According to ML-r²SCAN+rVV10, Bi6Se4S2Br3Cl3 (space group Pmm2) has an effective mass of holes of 0.93 m0.
According to ML-r²SCAN+rVV10, C9H21AgI5Ir (space group Cc) has an effective mass of holes of 6.6 m0.
According to ML-r2SCAN meta-GGA, Mg6Si4C4O7 (space group P-3m1) has an effective mass of holes of 1.12 m0.
At the ML-r2SCAN meta-GGA level, Y2ZnSe4 (space group P21/m) shows an effective mass of holes of 0.55 m0.
At the ML-r2SCAN meta-GGA level, magnesium silicide (MgSi2) (space group I4_122) shows an effective mass of holes of 0.35 m0.
At the ML-r2SCAN meta-GGA level, AlTaO4 (space group Pnc2) shows an effective mass of holes of 2.78 m0.
At the ML-r2SCAN meta-GGA level, Ca3TeO4I2 (space group Amm2) shows an effective mass of holes of 1.63 m0.
According to ML-r²SCAN+U, lithium scandium thallium oxide (LiScTlO3) (space group Pc) has an effective mass of holes of 1.95 m0.
At the ML-r²SCAN+rVV10 level, C2O2N2Br2 (space group P2_1/c) shows an effective mass of holes of 5.3 m0.
According to ML-r2SCAN meta-GGA, SrAg2Br2F2 (space group R3) has an effective mass of holes of 3.4 m0.
According to ML-r²SCAN+rVV10, C14H24Cl12MnN8Ce6 (space group Fm-3m) has an effective mass of holes of 30.0 m0.
According to ML-r2SCAN meta-GGA, calcium cerium zirconium nitride (Ca3Ce2ZrN6) (space group C2/m) has an effective mass of holes of 1.29 m0.
According to ML-r²SCAN+rVV10, without spin-orbit coupling, averaged at 300 K, over all directions, MgZn2Cd3Te6 (space group I-42d) has a mean hole effective mass mh* of 0.66 m0.
At the ML-r²SCAN+rVV10 level, KLiZnPo2 (space group I-4m2) shows an effective mass of holes of 0.59 m0.
At the ML-r2SCAN meta-GGA level, K2Sr11Ni3Sb2P6 (space group R-3) shows an effective mass of holes of 3.7 m0.
At the ML-r²SCAN+rVV10 level, ordered Cd0.5Zn0.5Br2 (space group I4_1/a) shows an effective mass of holes of 2.78 m0.
At the ML-r2SCAN meta-GGA level, La3VO7 (space group P-1) shows an effective mass of holes of 4.4 m0.
According to ML-r²SCAN+rVV10, Na24H22K2S12P4 (space group P-1) has an effective mass of holes of 8.3 m0.
According to ML-r²SCAN+U, Mn4V2S6O25 (space group R3m) has an effective mass of holes of 12.4 m0.
At the ML-r²SCAN, averaged at 300 K, over all directions level, SrLi7Bi7As2O18 (space group P2_1/c) shows a mean hole effective mass mh* of 3.3 m0.
According to ML-r2SCAN meta-GGA, barium gallium magnesium oxide (Ba5Ga8Mg4O21) (space group I4/m) has an effective mass of holes of 5.8 m0.
At the ML-r²SCAN+rVV10 level, GeH6BeCl3P (space group Pc) shows an effective mass of holes of 1.99 m0.
According to an ML model of a calculation of effective masses (r²SCAN on HSE06's structure, without spin-orbit coupling), zinc indium copper selenide (Zn7In3CuSe11) (space group P2_1) has a mean hole effective mass mh* of 1.18 m0.
At the ML-r2SCAN meta-GGA level, Cu2CaSi4O12 (space group P-1) shows an effective mass of holes of 6.9 m0.
According to ML-r²SCAN+rVV10, C22H32S4 (space group P-1) has an effective mass of holes of 5.2 m0.
According to ML-r2SCAN meta-GGA, Ba2P2O7 (space group Amm2) has an effective mass of holes of 4.3 m0.
At the ML-r2SCAN meta-GGA level, potassium vanadium molybdenum oxide (KVMoO6) (space group Cc) shows an effective mass of holes of 5.0 m0.
At the ML-r²SCAN+rVV10 level, nickel gold gallium sulfide (Ni7AuGa16S32) (space group C2/m) shows an effective mass of holes of 4.4 m0.
According to ML-r²SCAN+rVV10, C14H18CdO (space group P-3m1) has an effective mass of holes of 4.5 m0.
According to ML-r²SCAN+U+rVV10, Er5Cl6F9 (space group P4/mmm) has an effective mass of holes of 1.93 m0.
At the ML-r2SCAN meta-GGA level, Cs2TlIO4 (space group Imm2) shows an effective mass of holes of 1.19 m0.
At the ML-r2SCAN meta-GGA level, La7AcO8Te2Se2 (space group Amm2) shows an effective mass of holes of 0.82 m0.